Estimates, from a fitted model

Each compound, then its ML-estimated average atomic volume [Å³]
Ba$_3$SiCl$_2$O$_4$, 20.6
CoHfO3, 11.16
Cs$_{0.92}$Rb$_{0.08}$F [Fm$\bar{3}$m], 27.1
Hg$_{19}$Re$_{10}$Cl$_{18}$, 23.9
AgH$_8$C$_3$O$_3$N$_5$, 9.80
EuNiH3SO7, 10.24
TlH9N3Cl3, 12.78
ZnLiBP$_2$S$_{11}$ [P6$_1$], 22.4